Within ML-HSE06 + SOC, the In$_{x}$Ga$_{1-x}$P (x = 0.8125)/GaAs$_{1-x}$Sb$_{x}$ (x = 0.8125) heterojunction grown on GaAs(001) (remark: this method failed a lab check) is found to have an electron barrier from the first layer into the second of 0.2 eV.
Ba$_{3}$LaSe$_{4}$ (space group No. 65) was studied in ML-hybrid DFT (HSE06), where its estimated band gap equals 0.0 eV.
Li3Zn2SnF9 (space group Ama2) was studied in ML-DFT (r2SCAN), where its mean electron mass equals 1.1 electron masses.
non-crystalline Zr$_{0.87}$Ta$_{0.13}$O$_{2.065}$ was studied in ML-r2SCAN with HSE06's shift (remark: a learned potential made the glass; this method failed a lab check), where its estimated Tauc gap equals 4.9 eV.